Predictions of a model fitted to DFT for known or invented materials (not simulated directly):

non-crystalline W–Zr–O (22.3 at.% W, 3.6 at.% Zr and 74.1 at.% O) by ML-r2SCAN with HSE06's shift (remark: a learned potential made the glass; this method failed a lab check) -> predicted Tauc gap 4.03 eV
non-crystalline Lu–Te–Ta–O (20.2 at.% Lu, 8.2 at.% Te, 7.1 at.% Ta and 64.5 at.% O) by ML-r2SCAN with HSE06's shift (remark: a learned potential made the glass; this method failed a lab check) -> predicted Tauc gap 4.22 eV
non-crystalline ZnPS (atomic ratio Zn:P:S = 23:54:23) by ML-r2SCAN with HSE06's shift (remark: a learned potential made the glass; this method failed a lab check) -> predicted Tauc gap 1.86 eV
non-crystalline Zr–Al–Bi–Y–O (24.6 at.% Zr, 6.3 at.% Al, 2.5 at.% Bi, 1.8 at.% Y and 64.9 at.% O) by ML-r2SCAN with HSE06's shift (remark: a learned potential made the glass; this method failed a lab check) -> predicted Tauc gap 4.73 eV
non-crystalline Ta–Ti–O (19 at.% Ta, 11.2 at.% Ti and 69.8 at.% O) by ML-r2SCAN with HSE06's shift (remark: a learned potential made the glass; this method failed a lab check) -> predicted Tauc gap 4.31 eV
non-crystalline GeTeS (atomic ratio Ge:Te:S = 3:36:61) by ML-r2SCAN with HSE06's shift (remark: a learned potential made the glass; this method failed a lab check) -> predicted Tauc gap 0.93 eV
non-crystalline Al–Si–O–N (32.7 at.% Al, 11.5 at.% Si, 23.4 at.% O and 32.4 at.% N) by ML-r2SCAN with HSE06's shift (remark: a learned potential made the glass; this method failed a lab check) -> predicted Tauc gap 4.53 eV
amorphous B56Al44 oxide by ML-r2SCAN with HSE06's shift (remark: a learned potential made the glass; this method failed a lab check) -> predicted Tauc gap 6.88 eV